Machine-learning estimates, not calculations

ML-HSE06 run on zinc-blende GaAs, Sn on Ga's site next to Zr on Ga's site (remark: shallow levels aren't counted) finished: E(+2/0) − E_VBM = 1.34 eV
surrogate HSE06 run on α-Al2O3, B on the Al sublattice paired with the Cl_O substitutional defect at nearest-neighbour distance (remark: shallow levels aren't counted) finished: +3/+2 level, VBM-referenced = 0.07 eV